Estimates from a network trained on simulations for possibly hypothetical materials (not first-principles results)

film of crystalline Ir$_3$Ni on a-Al$_2$O$_3$ by ML-r2SCAN meta-GGA (remark: a learned potential made the glass) -> work of separation with slabs frozen at the interface geometry 1.26 J/m^2
film of CaZr on a-HfSiO$_4$ by ML-r2SCAN meta-GGA (remark: a learned potential made the glass) -> work of separation with slabs frozen at the interface geometry 2.66 J/m^2
film of Cu$_3$Os on a-ZrO$_2$, interfacial oxygen 4.5 nm⁻² by ML-r2SCAN meta-GGA (remark: a learned potential made the glass) -> work of separation with slabs frozen at the interface geometry 2.65 J/m^2
film of BaNi on a-HfO$_2$, interfacial oxygen 7 nm⁻² by ML-r2SCAN meta-GGA (remark: a learned potential made the glass) -> work of separation with slabs frozen at the interface geometry 2.63 J/m^2
NbY on amorphous Al2O3 by ML-r2SCAN meta-GGA (remark: a learned potential made the glass) -> work of separation with slabs frozen at the interface geometry 3.54 J/m^2
film of BiRh on a-HfO$_2$ by ML-r2SCAN meta-GGA (remark: a learned potential made the glass) -> work of separation with slabs frozen at the interface geometry 0.12 J/m^2
crystalline V3Pb on amorphous Al2O3 by ML-r2SCAN meta-GGA (remark: a learned potential made the glass) -> work of separation with slabs frozen at the interface geometry 1.62 J/m^2
film of yttrium bismuthide on a-HfO$_2$ by ML-r2SCAN meta-GGA (remark: a learned potential made the glass) -> work of separation with slabs frozen at the interface geometry 1.95 J/m^2
film of yttrium on a-ZrO$_2$ by ML-r2SCAN meta-GGA (remark: a learned potential made the glass) -> work of separation with slabs frozen at the interface geometry 4.84 J/m^2
film of CuIr on a-HfSiO$_4$ by ML-r2SCAN meta-GGA (remark: a learned potential made the glass) -> work of separation with slabs frozen at the interface geometry 0.90 J/m^2
largely disordered CrHf on amorphous HfO2 by ML-r2SCAN meta-GGA (remark: a learned potential made the glass) -> work of separation with slabs frozen at the interface geometry 4.16 J/m^2
film of largely disordered AlHf on a-ZrO$_2$ by ML-r2SCAN meta-GGA (remark: a learned potential made the glass) -> work of separation with slabs frozen at the interface geometry 3.65 J/m^2